Machine-learning estimates, not calculations

H-phase Ti₂AlN (0001)/cubic SrMg (100) stack by ML-predicted r2SCAN+rVV10 -> separation work 2.4 J/m^2
Pm-3m ThTe(110) on Pm-3m HfRu(111) by ML-predicted r2SCAN+rVV10 -> separation work 3.5 J/m^2